Estimates, from a fitted model

For each compound: ML-estimated formation enthalpy [eV/atom]; ML-estimated bulk modulus [GPa]
SbTe₂: -0.08, 35
IrBr₄: -0.32, 15
Mg₂Ag: -0.14, 51
SnS3: -0.49, 28
Fe₇Te₁₀ (space group R32): -0.18, 36
Cs₂LaBr₅: -2.24, 14
Ga7Pd3 (space group Im-3m): -0.46, 110
TaI5 (space group C2/m): -0.48, 11